Note: every value here is a machine-learned estimate of the named method's result; none was calculated or measured. Some random noise has been added.

The surrogate HSE06 prediction for the Eb (positive means attraction) for neutral pair from neutral constituents of substitutional tellurium adjacent to substitutional silicon in diamond-cubic Ge (Fd-3m, no. 227) is about 0.5 eV.
With exchange and correlation described by surrogate r2SCAN, the relaxed work of adhesion for a layer of Os (0001) on a substrate of Ga₂O₃ (100) (β-gallia structure) with an amount of O equivalent to 0.12 ML sandwiched between them (remark: not checked against measurements) is 0.20 J m⁻².
The stepwise interstitial binding energy for diamond cubic Si (Fd-3m) containing one Au atom in an interstitial position attached to a vacancy with four Sb on neighbouring lattice sites (remark: all defects neutral), according to surrogate HSE06, is 2.6 eV.
For Na (110) on ZrO₂ (111) (baddeleyite structure) with 1.4e15 Mg atoms per square centimetre trapped beneath the film (remark: this method failed a lab check: a work of adhesion's change between two substrates), the work of separation (relaxed, with the impurity staying on whichever surface gives the lower energy) expected from surrogate r²SCAN+rVV10 is 0.9 J m⁻².
When an Al substitutional on Ge next to a La substitutional on Si in zinc-blende SiGe (compositionally ordered alloy) is treated with surrogate HSE06, the binding energy (positive if they attract) (between neutral defects) is 1.2 eV.
The entry for the RuAl (110)/YAlO₃ (100) (orthorhombic perovskite type) interface with 1/3 ML of S (remark: this method failed a lab check: a work of adhesion's change between two substrates) records the surrogate r²SCAN+rVV10 work of separation as 0.5 J m⁻².
With exchange and correlation described by surrogate HSE06, the E$_{b}$ (positive if bound) for neutral defects for an Al interstitial next to a H interstitial ($\mathrm{Al_{i}}$–$\mathrm{H_{i}}$) in rhombohedral lanthanum aluminate is 1.4 eV.
With exchange and correlation described by surrogate r2SCAN, the dopant segregation energy (best interface site relative to the semiconductor interior, negative if the interface is preferred) for a single Ag interstitial located at the SiGe (100)/amorphous Si₀.₆Ca₀.₄O₁.₁₆N₀.₂₉ boundary (remark: an idealized interface; a learned potential made the glass) is about -1.9 eV.
The surrogate r2SCAN prediction for the interface segregation energy of a single Ni interstitial at the interface of Si (100) with an overlayer of TaGe₂ (remark: an idealized interface) is -1.80 eV.
The value we adopt for the surrogate HSE06 binding energy of the complex (isolated defects minus complex) for neutral defects of La replacing Ti complexed with an interstitial Cr atom in anatase (TiO$_2$) is 3.8 eV.
The binding energy of the added interstitial that surrogate HSE06 assigns to an extra Ru atom between lattice sites attached to the dopant-decorated vacancy SnV in diamond cubic silicon (Fd$\bar{3}$m) (remark: all defects neutral) is about 3.3 eV.
With surrogate r2SCAN, the segregation energy (energy change on moving the dopant from inside the semiconductor to its most stable interface site) for interstitial Zr at the boundary between Si₃Ge (001) and a film of amorphous HfO₂ (remark: an idealized interface; a learned potential made the glass) is -1.4 eV.
Surrogate r2SCAN predicts the interfacial work of separation (both surfaces relaxed, impurity retained by the one that binds it more strongly) for a layer of Ta (110) on a substrate of AlN (11-20) (wurtzite type) with Al at 3.1 atoms per nm² sandwiched between them (remark: not checked against measurements) to be 2.1 J m⁻².
For the work of adhesion (energy per area to part the interface into relaxed surfaces, leaving the impurity where the energy is lower) for Re (0001) on Mo₂N (001) (anti-anatase type) with a sheet density of 7.8e14 Mg atoms per cm² between them (remark: not checked against measurements), the surrogate r2SCAN value is 2.2 J m⁻².
As for the interface between Sn (100) and SiO₂ (111) (α-cristobalite structure) containing 4.8e14 atoms/cm² of N (remark: this method failed a lab check: a work of adhesion's change between two substrates), the relaxed work of separation with surrogate r²SCAN+rVV10 comes out at about 1.1 J m⁻².
The surrogate HSE06 functional places the E_b (neutral pair from neutral constituents, positive means attraction) for a pair made of bismuth at a substitutional site and beryllium at a substitutional site in diamond cubic Si (Fd-3m, No. 227) at 1.97 eV.
Applied to the As-on-Si substitution at the SiGe (110) face beneath a layer of Gd (remark: an idealized interface), surrogate r2SCAN gives the interfacial segregation energy as about -1.45 eV.
The surrogate HSE06 data give the binding energy (positive if they attract) (between neutral defects) for interstitial Li next to interstitial Nb in zinc-blende SiGe (atomically ordered alloy) as 1.18 eV.
